{"compound": "Hg8Cs", "space_group": "No. 139", "method": "ML-DFT (r2SCAN)", "estimated band-gap energy [eV]": 0.00}